Ba4In6Ga9Pd3 (P-6m2), (10-10) surface by ML-r2SCAN -> surface energy γ 0.7 J/m²
ScSn2/CdSe(0001) interface by ML-r2SCAN with HSE06 band edges (remark: this method failed a lab check) -> Schottky barrier to the conduction band -0.5 eV
a-Hf0.8Al0.2O1.9/ML MoS2 interface by ML-r2SCAN with hybrid band edges (remark: a learned potential made the glass; this method failed a lab check) -> conduction band offset (barrier for electrons) 2.4 eV
a-ZrO2 with a Mo3Ru overlayer by ML-r2SCAN (remark: a learned potential made the glass) -> ideal work of separation with unrelaxed surfaces 2.9 J/m²
mercury zinc selenide HgZn2Se3 (Fdd2) by ML-r2SCAN -> static k value 13
R-3m LiRhO2(0001) grown on R-3m Bi2Te2Se(0001) by ML-r2SCAN+rVV10 with HSE06 band edges -> valence band step from Bi2Te2Se to LiRhO2 0.0 eV
HfSi6Te8 (P-3) by ML-r2SCAN+rVV10 -> m_e* 0.6 m₀
PdCu2Be6 intermetallic (I4_1/amd), (100)-oriented surface by ML-r2SCAN -> electron work function 4.9 eV
iridium tin fluoride Ir2SnF8 (P-1), 300 K by ML-r2SCAN+rVV10 -> lattice thermal conductivity κ_l in the absence of isotopic disorder 2.4 W m⁻¹ K⁻¹
magnesium nickel oxide Mg9Ni16O32 (R3) by ML-r2SCAN+U (remark: without LO-TO splitting) -> highest Γ-point phonon frequency 669 cm^-1
silver lead fluoride Ag3PbF7 (Cm) by ML-HSE06 -> estimated band gap 1.4 eV
P6/mmm TaB2(0001) on top of Cmcm SnSe(010) by ML-r2SCAN+rVV10 (remark: this method failed a lab check) -> separation work 2.4 J/m²
a-W50Hf39Ni11 by ML-r2SCAN (remark: a learned potential made the glass) -> density ρ 15.7 g/cc
monolayer Bi2Se3 on 1T-TaSe2 by ML-r2SCAN+rVV10 with HSE06 band edges (remark: this method failed a lab check) -> Schottky barrier to the conduction band -0.4 eV
Zn0.8125Cd0.1875Se/In0.25Al0.75As0.5P0.5 on GaAs(001) by ML-HSE06 with spin–orbit coupling (remark: this method failed a lab check) -> conduction band step from Zn0.8125Cd0.1875Se to In0.25Al0.75As0.5P0.5 0.3 eV
P4_2/mnm TiO2(100) on top of I4_1md NbP(001), fit 2 by ML-r2SCAN+rVV10 (remark: this method failed a lab check) -> separation work 2.6 J/m²
lithium indium gallium sulfide LiIn2Ga3S8 (R3m) by ML-r2SCAN+rVV10 -> E_form -0.8 eV/atom
ZrB2 on Si(111) by ML-r2SCAN -> interface energy per unit area 1.7 J/m²
melt-quenched amorphous B0.62K0.38O0.733N0.258 by ML-r2SCAN+rVV10 (remark: a learned potential made the glass) -> elastic modulus 31 GPa
P4/mmm PdHg(111) on I41/amd ScVO4(101), fit 2 by ML-r2SCAN+rVV10 (remark: this method failed a lab check) -> separation work 0.7 J/m²
TiV2Al3 intermetallic (Fmmm) by ML-PBEsol -> intrinsic resistivity at 300 K 42 μΩ-cm
Ba5Al3F19 (I4/m), (211) surface by ML-r2SCAN -> surface energy γ 0.5 J/m²
WPt4 intermetallic (P2/m), (001)-oriented surface by ML-r2SCAN -> CO adsorption energy (r2SCAN) -1.6 eV
RbAlMo2Se8 (P-3m1) by ML-r2SCAN+rVV10, averaged at 300 K -> avg. m_h* 1.1 m₀